A fitted model's guesses for possibly hypothetical materials (not simulated directly).

| Formula | Space group | Functional | Result |
|---|---|---|---|
| rhombohedral Li₃GeSb₃Te₇ | R3m, rhombohedral | ML-r2SCAN+rVV10 | r2SCAN-BTE orientationally averaged lattice thermal conductivity at 300 K in the isotopically pure limit 0.92 W m-1 K-1 |
| rhombohedral Y₂SnI₂(011̄8) slab | R3̄m, rhombohedral | ML-r2SCAN+rVV10 | ionization energy 4.24 eV |